ML estimates (not simulated directly):

Formula & Space group & Functional & Static dielectric constant \\
\hline
Ba2Hf3Mg6Al6O23 & P-1 & ML-r2SCAN meta-GGA & 13.3 \\
Mg7NiO8 & P4/mmm & ML-r2SCAN+U and HSE06 & 9.7 \\
Mn2AlCrBi2F12 & P4/mmm & ML-r2SCAN+U and HSE06 & 11.7 \\
F$_{4}$Mo & I4/mmm, tetragonal & ML-r2SCAN+U and HSE06 & 7.7 \\
AsB$_{7}$P$_{6}$ & P3m1, trigonal & ML-r2SCAN meta-GGA & 8.9 \\
Na5Cu3W4O12 & C2/m & ML-r2SCANh & 11.7 \\
Al$_{2}$CoO$_{6}$ & P-31m, trigonal & ML-r2SCAN and HSE06 & 16.2 \\
BaNiS2O8 & P1 & ML-r2SCAN+U and HSE06 & 7.9 \\
MgInAlSiO6 & P21 & ML-r2SCAN meta-GGA & 12.9 \\
AgGa$_{5}$Se$_{8}$ & P-42m, tetragonal & ML-r2SCAN and r2SCAN+rVV10 & 10.3 \\
Eu$_{2}$(C$_{2}$O$_{4}$)(HPO$_{3}$)$_{2}$·4H$_{2}$O & P-1, triclinic & ML-r2SCAN and HSE06 & 6.8 \\
O$_{7}$Ta$_{2}$Ti & Cm, monoclinic & ML-r2SCAN meta-GGA & 41.1 \\
Li2CoSiBWO8 & P-1 & ML-r2SCAN+U, with HSE06's ε∞ & 11.1 \\
K3Li2VCrO7 & C2/c & ML-r2SCAN+U, with HSE06's ε∞ & 9.4 \\
AlO$_{6}$SnTa & P2, monoclinic & ML-r2SCAN meta-GGA & 17.7 \\
AlHfTaO6 & P21/c & ML-HSE06 hybrid DFT & 21.8 \\
Bi$_{24}$Sb$_{2}$Te$_{41}$ & P222, orthorhombic & ML-r2SCAN meta-GGA & 67 \\
MgMnO$_{6}$Te & P312, trigonal & ML-r2SCAN+U and HSE06 & 11.1 \\
FeO$_{4}$Te$_{4}$ & P-1, triclinic & ML-r2SCAN+U and HSE06 & 19.2 \\
Ca3Fe4Mo2Cl2O11 & P-3 & ML-r2SCAN meta-GGA & 12.3 \\
TlLuSn3Ti4O16 & P1 & ML-r2SCANh & 23.2 \\
O$_{6}$SbYZn$_{2}$ & R-3, rhombohedral & ML-r2SCAN meta-GGA & 18.0 \\
B3Se3S2O12F15 & P3 & ML-r2SCAN meta-GGA & 4.92 \\
AuBr$_{3}$INaO$_{12}$ & P2$_{1}$/c, monoclinic & ML-r2SCAN and HSE06 & 6.46 \\
CoF$_{6}$LiMn & P-31c, trigonal & ML-r2SCAN+U and HSE06 & 6.7 \\
BeMg$_{3}$O$_{4}$ & I4/mmm, tetragonal & ML-r2SCAN meta-GGA & 13.3 \\
Ca2YSnAsW3O16 & P-1 & ML-r2SCAN meta-GGA & 16.0 \\
Pb4(ZrO3)Br6·H2O & P21/m & ML-r2SCAN and r2SCAN+rVV10 & 25.9 \\
AgAsF$_{16}$FeGa$_{3}$Sr$_{3}$ & P4/nmm, tetragonal & ML-r2SCAN and PBEsol+U & 12.8 \\
Bi$_{2}$K$_{2}$MgSr & Pmc2$_{1}$, orthorhombic & ML-r2SCAN and r2SCAN+rVV10 & 14.6 \\
Ba$_{3}$CdO$_{9}$Ta$_{2}$ & P-3m1, trigonal & ML-r2SCANh & 44.1 \\
ZnCdFeCu4Ge3S11 & P-1 & ML-r2SCAN and HSE06 & 9.4 \\